{"formula": "triclinic antimony oxysulfide", "sg": "P-1, #2", "case": "fluorine replacing oxygen", "xc": "ML-DD-RSH-CAM", "remark": "further charges may be stable", "(1+/0) level relative to the valence band maximum [eV]": 2.20}
{"formula": "monoclinic La2GeTe4", "sg": "Cc, #9", "case": "(110) slab", "xc": "ML-r²SCAN", "E_surf [J m-2]": 0.38}